Estimates for ideal, clean interfaces

| crystal | method | ideal work of separation (W_sep) [J/m2] |
|---|---|---|
| tetragonal Zr3Te (110) on top of cubic SrMg (100) | ML-r²SCAN+rVV10 | 2.13 |